Estimates, from a fitted model

# ML-estimated melting temperature [K]; ML-estimated total thermal conductivity [W m⁻¹ K⁻¹]
Cu₈Pd₅Si₁₂TaZr₆ | 1700 13
CdBi | 450 10
Co₃Ge | 1400 25
CsOs | 930 6.3
Cl₆MoRb₂ | 810 1.0
Au₃Mn | 1300 46
HgTe₀.₉S₀.₁ | 890 0.71
Pd₂Sc | 1700 33
Os₃Sn₇ [Im-3m, cubic] | 1600 12
CeClSe | 1600 1.4
Sc₂Se₃ | 1800 2.9
Bi₅O₁₂Sm₃ | 1500 1.4
Ga₂H₂KN₃ | 1000 5.4
Br₇Nb₃ | 1000 1.7
F₂Mo | 1100 3.9
Rb3SmBr6 | 1000 0.62
CeZr₂ | 1400 10
CoO₆ReTe | 1000 2.2
Br₆K₃Sm [Fm-3m, cubic] | 960 0.75
TeI6 | 490 0.49
BeN | 1700 36
Cl₉Cs₃TbY | 1100 0.64
Al₀.₆₆Cu₃.₃₄ | 1300 170
F₂ | 78 2.3